Surrogate-model predictions

Within estimated HSE, the Ge_Si-O_C associate in 3C-SiC in F-43m is found to have an E_bind (energy released on pairing) for Ge_Si (q = 0) + O_C (q = +1) -> (Ge_Si-O_C) (q = +1) of 0.26 eV.
The C_O-W_Hf associate in polar orthorhombic HfO2 in Pca2_1 was studied in surrogate HSE (remark: shallow levels aren't counted), where its (-2/-3) defect level above the top of the valence band equals 5.34 eV.
Within surrogate HSE, the Be_Al-V_O associate in corundum (Al2O3) is found to have an E_bind (energy released on pairing) for Be_Al (q = -1) + V_O (q = +1) -> (Be_Al-V_O) (q = 0) of 1.09 eV.
Within ML-predicted HSE, the Zr_Ga-Cr_i associate in wurtzite GaN in P6_3mc is found to have an E_bind (energy released on pairing) for Zr_Ga (q = +1) + Cr_i (q = +1) -> (Zr_Ga-Cr_i) (q = +2) of -0.22 eV.